These calculated values have been blurred a little, so none is exact

Compound & Symmetry & System & Theory & Remark & Result \\
\hline
Nb & - & Ge on Nb moving with a neighbouring V_Nb, bcc & approximate r2SCAN & - & energy barrier for diffusion (excluding formation) (in all three dimensions) 0.71 eV \\
InGaAs2 & P-4m2 & F_i(-1), ordered zinc-blende & approximate HSE06 & The lowest form's or the saddle's largest moves, in the smaller cell and then in HSE06, add up to over 0.8 Å, so HSE06's value is less sure & rate-limiting migration barrier (within the (0 0 1) plane) 1.02 eV \\
CdTe & F-43m & interstitial In, q = +3, zinc-blende & approximate HSE06 & In r2SCAN a form with the displaced host atom further from the guest, or the host further rearranged, lies up to 0.6 eV below the lowest compact form & migration barrier (in all three dimensions) 0.92 eV \\
SnO & - & diffusing Pt interstitials [0], tetragonal & approximate r2SCAN & - & migration barrier (within the (0 0 1) plane) 0.69 eV \\
GaAs & - & K interstitial in the +1 charge state, zinc-blende & approximate HSE06 & - & long-range migration barrier (in all three dimensions) 1.04 eV \\
zircon, ZrSiO4 & - & interstitial S in the +2 charge state & approximate r2SCAN & - & migration barrier (along [0 0 1]) 1.11 eV \\
ZnTe & - & Br_i carrying total charge -1, zinc-blende & approximate r2SCAN & - & migration barrier (in all three dimensions) 0.88 eV \\
Ni & Fm-3m & Mo_Ni–V_Ni complex, fcc & approximate r2SCAN & - & hopping barrier for long-range diffusion (in all three dimensions) 1.26 eV \\
CaF2 & Fm-3m & P migration by the interstitial mechanism, fluorite-type, charge -1 & approximate HSE06 & - & energy barrier for diffusion (excluding formation) (within the (1 1 1) plane) 0.35 eV \\
GeO2 & P42/mnm & Sr migration by the vacancy mechanism, rutile, on Ge's site, paired with a vacancy of Ge, charge -6 & approximate HSE06 & The guest and the vacancy have formal charges of one sign, so they may repel, and be kept together only by the definition & migration barrier (along [1 1 0]) 2.59 eV \\
BAs & F-43m & diffusing H interstitials, q = +1, zinc-blende & approximate r2SCAN & - & kinetic barrier to long-range diffusion (in all three dimensions) 0.68 eV \\
Al2O3 & R-3c & Ga in interstitial configuration [+3], corundum & approximate r2SCAN & - & hopping barrier for long-range diffusion (in all three dimensions) 2.75 eV \\
LiTaO3 & - & Zr_int in charge state +4, rhombohedral & approximate HSE06 & The r2SCAN search in the smaller supercell gave a path whose top lies 0.2 eV above this path's highest saddle in that same cell; In r2SCAN the search met a form with two or more host atoms on other elements' sites, 1.7 eV under the path's top & migration barrier (in all three dimensions) 4.19 eV \\
SiGe, ordered as zinc blende (the real alloy is random) & - & Be in interstitial configuration carrying total charge +2 & approximate r2SCAN & - & energy barrier for diffusion (excluding formation) (in all three dimensions) 0.28 eV \\
GaP & F-43m & yttrium migration by the vacancy mechanism, zinc-blende, on Ga's site, paired with a vacancy of Ga, charge -3 & approximate HSE06 & - & long-range migration barrier (in all three dimensions) 2.65 eV \\
AlAs & - & Ga(i)^+1, zinc-blende & approximate r2SCAN & - & long-range migration barrier (in all three dimensions) 1.16 eV \\